Machine-learning estimates, not calculations

crystal, theory, remark, result
hexagonal YCu₅(101̄0) on a rhombohedral MgCN₂(011̄2) substrate, ML-r²SCAN+rVV10, this method failed a lab check: work of separation, work of interfacial separation 1.08 J m⁻²
P63/mmc TiSe(10-10) on I-42d CdSiAs2(110), ML-r²SCAN+rVV10, this method failed a lab check: work of separation, work of interfacial separation 0.68 J m⁻²
tetragonal MnGa(001) on a trigonal La₂O₂Se(0001) substrate, ML-r²SCAN+rVV10, this method failed a lab check: work of separation, work of interfacial separation 1.43 J m⁻²
orthorhombic PtSi(011) on a hexagonal Ti₃Al(202̄1) substrate, ML-r²SCAN+rVV10, -, work of interfacial separation 3.45 J m⁻²
tetragonal CoPt(001) on a tetragonal CuAlTe₂(001) substrate, ML-r²SCAN+rVV10, this method failed a lab check: work of separation, work of interfacial separation 2.35 J m⁻²
cubic Ti₃AlC(100) on a cubic SrTl(111) substrate, ML-r²SCAN+rVV10, -, work of interfacial separation 1.75 J m⁻²
cubic YPt₂(100) on a cubic Rh₂P(100) substrate, ML-r²SCAN+rVV10, -, work of interfacial separation 3.73 J m⁻²
hexagonal Sc₅Ge₃(101̄0) on a cubic AgBr(110) substrate, ML-r²SCAN+rVV10, this method failed a lab check: work of separation, work of interfacial separation 2.17 J m⁻²
orthorhombic VB(010) on a tetragonal In(101) substrate, ML-r²SCAN+rVV10, -, work of interfacial separation 3.14 J m⁻²
hexagonal LaSeF(101̄2) on a cubic PbS(111) substrate, ML-r²SCAN+rVV10, -, work of interfacial separation 0.77 J m⁻²
cubic TaC(100) on a cubic InTe(100) substrate, ML-r²SCAN+rVV10, -, work of interfacial separation 1.26 J m⁻²
Pm-3m BaNbO3(100) on Pbcm CaNb2O4(100), ML-r²SCAN+rVV10, this method failed a lab check: work of separation, work of interfacial separation 1.65 J m⁻²
P42/mnm MoO2(100) on Cmcm CrB(010), ML-r²SCAN+rVV10, -, work of interfacial separation 2.85 J m⁻²
orthorhombic HfGe₂(010) on a hexagonal WS₂(0001) substrate, ML-r²SCAN+rVV10, this method failed a lab check: work of separation, work of interfacial separation 0.76 J m⁻²
P42/mnm CrO2(110) on P42/mnm MgF2(101), ML-r²SCAN+rVV10, this method failed a lab check: work of separation, work of interfacial separation 0.87 J m⁻²
rhombohedral PtCoO₂(011̄2) on a cubic CuAu₃(110) substrate, ML-r²SCAN+rVV10, -, work of interfacial separation 1.85 J m⁻²
orthorhombic HfGe₂(010) on a W(100) (Im3̄m) substrate, ML-r²SCAN+rVV10, -, work of interfacial separation 4.26 J m⁻²
Pnnm PtGe2(010) on Fdd2 Sr3P4(110), ML-r²SCAN+rVV10, this method failed a lab check: work of separation, work of interfacial separation 1.23 J m⁻²
hexagonal TaSi₂(0001) on a hexagonal Zr₅Si₃(0001) substrate, ML-r²SCAN+rVV10, -, work of interfacial separation 3.83 J m⁻²
Pd(111) coating on Pd₂Si(0001), ML-r²SCAN+rVV10, "this method has passed no lab check, and failed one on pairs that react", work of separation (WoS) 3.34 J m⁻²
tetragonal NbGa₃(101) on a monoclinic SrBi₂O₄(100) substrate, ML-r²SCAN+rVV10, this method failed a lab check: work of separation, work of interfacial separation 0.46 J m⁻²
cubic Na(110) on an orthorhombic CaTi₂O₄(010) substrate, ML-r²SCAN+rVV10, -, work of interfacial separation 0.95 J m⁻²
P63mc BeO(0001)A on I4122 CdAs2(100), ML-r²SCAN+rVV10, -, work of interfacial separation 0.73 J m⁻²
cubic CsHgF₃(110) on a cubic CaF₂(110) substrate, ML-r²SCAN+rVV10, -, work of interfacial separation 0.71 J m⁻²
monoclinic Sr₂Ru₃O₁₀(100) on a hexagonal Cr₂AlC(101̄0) substrate, ML-r²SCAN+rVV10, -, work of interfacial separation 2.49 J m⁻²
rhombohedral NaLuS₂(101̄4) on a monoclinic Bi₂O₃(101̄) substrate, ML-r²SCAN+rVV10, -, work of interfacial separation 0.62 J m⁻²
Im-3m Fe(100) on Fm-3m KCl(110), ML-r²SCAN+rVV10, this method failed a lab check: work of separation, work of interfacial separation 0.35 J m⁻²
orthorhombic FeAl₆(001) on a cubic Nb(100) substrate, ML-r²SCAN+rVV10, -, work of interfacial separation 4 J m⁻²
orthorhombic Bi₂S₃(100) on a rhombohedral BaSiF₆(112̄0) substrate, ML-r²SCAN+rVV10, -, work of interfacial separation 0.22 J m⁻²
orthorhombic NiGe(101) on a hexagonal Tb(101̄0) substrate, ML-r²SCAN+rVV10, -, work of interfacial separation 3.39 J m⁻²
Im-3m Ta(110) on P42/mnm MgTa2O6(101), ML-r²SCAN+rVV10, this method failed a lab check: work of separation, work of interfacial separation 2.23 J m⁻²
hexagonal Ti₂GaC(101̄0) on a tetragonal MnIr(112) substrate, ML-r²SCAN+rVV10, -, work of interfacial separation 3.16 J m⁻²